Surrogate-model predictions

Task: estimate the ML-HSE result for an interstitial vanadium atom neighboring Sn at the Hf position in monoclinic HfO2 (remark: shallow levels aren't counted).
Answer: charge-state transition level (2+/3+) referenced to the VBM 2.49 eV